Wherever a method is named below, the value is a machine-learned estimate of what it would give, not a calculation or measurement. Some random noise has been added.

What does ML-HSE06 give for the Eb (neutral pair from neutral constituents, positive if bound) of a vacancy of C next to Mn on C's site in C (Fd-3m)? 4.8 eV.
Here the pair binding energy for neutral defects (isolated defects minus complex) for a sulfur atom occupying an antimony lattice site adjacent to a boron interstitial in zinc blende gallium(III) antimonide is given by ML-HSE06 as 2.3 eV.
In the ML-HSE06 description of Bi on Sn's site next to interstitial vanadium in rutile SnO2 (P42/mnm), the association energy (energy released on pairing) for neutral defects is 1.5 eV.
Result for a pair made of a vacancy on the gallium sublattice and a sodium interstitial defect in zinc-blende GaP (F-43m), ML-HSE06 level, Eb (> 0 is attractive) for neutral pair from neutral constituents: about 3.72 eV.
Question: For a nearest-neighbor Si_N–Ni_i pair in alpha-gallium nitride, what is the association energy (neutral pair from neutral constituents, positive = bound) in ML-HSE06? Answer: 3.91 eV.
Here the binding energy of the complex (neutral defects, positive means attraction) for a ruthenium–hydrogen defect pair (Ru<sub>i</sub>–H<sub>i</sub>) in cubic zinc selenide is given by ML-HSE06 as 2.3 eV.
Estimated pair binding strength (energy by which the neutral pair lies below its separate neutral constituents) for single-layer molybdenum disulfide containing Br on the S sublattice and an added Fe atom on top of the layer as nearest neighbours (ML-HSE06): 2.1 eV.
ML-HSE06 puts the pairing energy (positive = bound) for neutral defects for a tantalum–tin defect pair (Ta_Cu–Sn_Cu) in Cu₂O (Pn3̄m, cubic) at 1.46 eV.
For the complex formed by a substitutional Mo impurity at the La site and S at an interstitial site in A-lanthanum oxide, the complex binding energy for neutral pair from neutral constituents (positive = bound) at the ML-HSE06 level of theory is about 2.43 eV.
For the complex binding energy for neutral defects (energy cost of separating the pair) for a vacancy of Al next to W on Al's site in zinc-blende AlAs (F-43m), the ML-HSE06 value is 0.9 eV.
Applied to a vanadium-on-Ga substitution next to a Ga vacancy defect in CuAu-type InGaAs2 (ordered alloy), ML-HSE06 gives the association energy (> 0 is attractive) for neutral defects as 1.2 eV.
